{"formula": "barium nickel antimonide BaNi2Sb2", "sg": "P-3m1", "xc": "ML-r2SCAN+rVV10", "Im ε_inter at ħω = 5 eV": 8.24}
{"formula": "Be3Nb6Ga3MoAu24", "sg": "Immm", "xc": "ML-r²SCAN", "Im ε_inter at ħω = 5 eV": 8.11}
{"formula": "yttrium platinum boride YPt2B2", "sg": "C2/c", "xc": "ML-r²SCAN", "Im ε_inter at ħω = 5 eV": 7.91}
{"formula": "CLa2Te", "sg": "P6_3/mmc", "xc": "ML-r²SCAN", "Im ε_inter at ħω = 5 eV": 8.7}
{"formula": "Ca6Fe3Cu29", "sg": "P-6", "xc": "ML-r²SCAN", "Im ε_inter at ħω = 5 eV": 4.75}
{"formula": "intermetallic In5RhAg4", "sg": "P4/mmm", "xc": "ML-r²SCAN", "Im ε_inter at ħω = 5 eV": 4.12}
{"formula": "Mg3Pt12Cu", "sg": "P4/mmm", "xc": "ML-r²SCAN", "Im ε_inter at ħω = 5 eV": 5.00}
{"formula": "intermetallic Y2Rh4InZr3", "sg": "P-4m2", "xc": "ML-r²SCAN", "Im ε_inter at ħω = 5 eV": 9.7}
{"formula": "HfRuAl", "sg": "P-6m2", "xc": "ML-r²SCAN", "Im ε_inter at ħω = 5 eV": 8.9}
{"formula": "intermetallic AlW2Mo8", "sg": "C2/m", "xc": "ML-r²SCAN", "Im ε_inter at ħω = 5 eV": 18.8}
{"formula": "intermetallic Zr2MnZn", "sg": "P4/mmm", "xc": "ML-r²SCAN", "Im ε_inter at ħω = 5 eV": 8.22}
{"formula": "niobium palladium germanide Nb14PdGe", "sg": "Cmmm", "xc": "ML-r²SCAN", "Im ε_inter at ħω = 5 eV": 15.5}
{"formula": "calcium copper silver germanide Ca2Cu3AgGe4", "sg": "P-4m2", "xc": "ML-r²SCAN", "Im ε_inter at ħω = 5 eV": 7.16}
{"formula": "TiCr9Al2", "sg": "P4/mmm", "xc": "ML-r²SCAN", "Im ε_inter at ħω = 5 eV": 9.7}
{"formula": "intermetallic Mg3RhPd2Ga3", "sg": "P-62m", "xc": "ML-r²SCAN", "Im ε_inter at ħω = 5 eV": 6.17}
{"formula": "magnesium lutetium niobium nitride Mg4Lu3NbN8", "sg": "R-3m", "xc": "ML-r²SCAN", "Im ε_inter at ħω = 5 eV": 4.20}
{"formula": "calcium holmium zirconium silicide Ca3HoZr4Si4", "sg": "P4/mmm", "xc": "ML-r²SCAN", "Im ε_inter at ħω = 5 eV": 7.48}
{"formula": "intermetallic Mg5CuAg4", "sg": "P4/mmm", "xc": "ML-r²SCAN", "Im ε_inter at ħω = 5 eV": 2.26}
{"formula": "MgGa6Cu5", "sg": "Cmmm", "xc": "ML-r²SCAN", "Im ε_inter at ħω = 5 eV": 5.41}
{"formula": "FN2Sn4", "sg": "R-3m", "xc": "ML-r2SCAN+rVV10", "Im ε_inter at ħω = 5 eV": 7.44}
{"formula": "intermetallic GdMg3Ru", "sg": "Pm-3m", "xc": "ML-r²SCAN", "Im ε_inter at ħω = 5 eV": 5.23}
{"formula": "CaPd12As3", "sg": "P4/mmm", "xc": "ML-r²SCAN", "Im ε_inter at ħω = 5 eV": 6.52}
{"formula": "magnesium scandium palladium oxide Mg7ScPd16O12", "sg": "C2/m", "xc": "ML-r²SCAN", "Im ε_inter at ħω = 5 eV": 4.29}
{"formula": "lead lanthanum telluride PbLa6Te5", "sg": "C2/m", "xc": "ML-r²SCAN", "Im ε_inter at ħω = 5 eV": 8.9}